ML estimates for known or invented materials (not first-principles results):

[ML-HSE06] a-Ge0.22Te0.05S0.73 (remark: a learned potential made the glass): estimated bandgap without tail states = 2.87 eV
[ML-HSE06] amorphous Rb52Ga48 oxide (remark: a learned potential made the glass): estimated Eg including tail states = 3.87 eV
[ML-HSE06] a-Ga0.03Si0.47Te0.5 (remark: a learned potential made the glass): estimated bandgap without tail states = 1.72 eV
[ML-r2SCAN] amorphous Si65Ta23Al12 oxynitride with 35% N (remark: a learned potential made the glass): estimated Eg including tail states = 2.50 eV
[ML-HSE06] a-Sb0.16Te0.44Se0.4 (remark: a learned potential made the glass): estimated bandgap without tail states = 1.26 eV
[ML-HSE06] amorphous As52Si4Se44 (remark: a learned potential made the glass): estimated bandgap without tail states = 2.08 eV
[ML-r²SCAN+D3] a-Ge0.15As0.29Sb0.13Te0.26Se0.17 (remark: a learned potential made the glass): estimated bandgap without tail states = 1.17 eV
[ML-r2SCAN] amorphous magnesium titanium oxynitride (Ti/(Mg+Ti) = 0.22, N/(N+O) = 0.33) (remark: a learned potential made the glass): estimated Eg including tail states = 2.47 eV